ML-r²SCAN gives the (1110) tetragonal Be8MgC3N2 surface (space group I-4m2) (from the bulk band edges) an ionization potential (IP) of 3.93 eV.
ML-HSE gives the (100) surface of Zr3Sb4O12 (space group I-43d) (from the bulk band edges) an ionization potential (IP) of 6.66 eV.
ML-HSE gives the (11-20) rhombohedral WNd6O12 surface (space group R-3) (from the bulk band edges) (remark: 4f levels left out) an ionization potential (IP) of 4.67 eV.
ML-r2SCAN+rVV10 gives the (101) tetragonal ordered MgTe0.5S0.5 surface (space group I-42d) (from the bulk band edges) an ionization potential (IP) of 6.28 eV.
ML-HSE predicts that the (121) tetragonal ordered Sr0.8Ca0.2F2 surface (space group I4/m) (from the bulk band edges) has an ionization potential (IP) of 9.31 eV.
ML-r²SCAN gives the (10-10) hexagonal aluminum iodate surface (space group P6_3) (from the bulk band edges) an ionization potential (IP) of 8.70 eV.
ML-HSE gives the (201) orthorhombic Ag4HfCO6 surface (space group P222_1) (from the bulk band edges) an ionization potential (IP) of 6.16 eV.
ML-r2SCAN+rVV10 predicts that the (100) cubic Si3Mo4W2O24 surface (space group P-43m) (from the bulk band edges) has an ionization potential (IP) of 8.97 eV.
ML-HSE predicts that the (100) orthorhombic BiCs3Te3 surface (space group Pnma) (from the bulk band edges) has an ionization potential (IP) of 4.10 eV.
ML-HSE predicts that the (110) orthorhombic lanthanum oxychloride surface (space group Pbca) (from the bulk band edges) has an ionization potential (IP) of 7.34 eV.
ML-r²SCAN predicts that the (21-2) triclinic ScLiS2 surface (space group P-1) (from the bulk band edges) has an ionization potential (IP) of 5.70 eV.
ML-r²SCAN gives the (10-1) surface of CuTi(AsO4)2 (space group P21/m) (from the bulk band edges) an ionization potential (IP) of 7.82 eV.
ML-r²SCAN predicts that the (210) surface of GdYGa2O6 (space group Pmc21) (from the bulk band edges) has an ionization potential (IP) of 7.00 eV.
ML-r²SCAN gives the (110) orthorhombic Cu9Te4P3S8 surface (space group Pmn2_1) (from the bulk band edges) an ionization potential (IP) of 4.88 eV.
ML-r²SCAN predicts that the (0001) rhombohedral Zr7Mg2O16 surface (space group R-3) (from the bulk band edges) has an ionization potential (IP) of 6.82 eV.
ML-r²SCAN gives the (111) surface of TlIn3O5 (space group C2/m) (from the bulk band edges) an ionization potential (IP) of 5.75 eV.